{"formula": "germanium-silicon-arsenic-sulfur glass (7 at.% Ge, 13 at.% Si, 25 at.% As and 55 at.% S)", "xc": "ML-r²SCAN+D3", "remark": "a learned potential made the glass", "predicted gap without tail states [eV]": 2.20}
{"formula": "Ti-La-Si-O glass (cation ratio Ti:La:Si = 41:32:27)", "xc": "ML-r2SCAN", "remark": "a learned potential made the glass", "predicted gap with tail states [eV]": 3.35}
{"formula": "amorphous Sb82Y12Sc6 oxynitride with 38% N", "xc": "ML-HSE06", "remark": "a learned potential made the glass", "predicted gap with tail states [eV]": 2.65}
{"formula": "Si22.5Sc16.3O44.7N16.5 glass", "xc": "ML-r2SCAN", "remark": "a learned potential made the glass", "predicted gap with tail states [eV]": 3.25}
{"formula": "gallium-germanium-arsenic-selenium-sulfur glass (12 at.% Ga, 18 at.% Ge, 31 at.% As, 18 at.% Se and 21 at.% S)", "xc": "ML-r²SCAN+D3", "remark": "a learned potential made the glass", "predicted gap without tail states [eV]": 1.56}
{"formula": "amorphous S18Sb12Si70", "xc": "ML-r²SCAN+D3", "remark": "a learned potential made the glass", "predicted gap without tail states [eV]": 1.54}
{"formula": "silicon-selenium glass (42 at.% Si and 58 at.% Se)", "xc": "ML-r²SCAN+D3", "remark": "a learned potential made the glass", "predicted gap without tail states [eV]": 2.19}
{"formula": "arsenic-selenium glass (55 at.% As and 45 at.% Se)", "xc": "ML-HSE06", "remark": "a learned potential made the glass", "predicted gap without tail states [eV]": 2.03}